SrOsO3 [Pm-3m]
functional: ML-DFT-r2SCAN
lowest plasmon frequency: 2.2 eV

La10Ir6Ru4Au5 [P4/mbm]
functional: ML-DFT-r2SCAN
lowest plasmon frequency: 11.3 eV

MgIrSn3 [Pmn21]
functional: ML-DFT-r2SCAN
lowest plasmon frequency: 14.9 eV

Mg2V2Ga2PdRh [F-43m]
functional: ML-DFT-r2SCAN
lowest plasmon frequency: 15.3 eV

TaIrGaSi [C2/m]
functional: ML-DFT-r2SCAN
lowest plasmon frequency: 21.2 eV

La2CuIn6Ga2 [P4/mmm]
functional: ML-DFT-r2SCAN
lowest plasmon frequency: 12.1 eV

Sb2NiCu3 [P4mm]
functional: ML-DFT-r2SCAN
lowest plasmon frequency: 15.6 eV

BaBeAu2 [P4/mmm]
functional: ML-DFT-r2SCAN
lowest plasmon frequency: 8.8 eV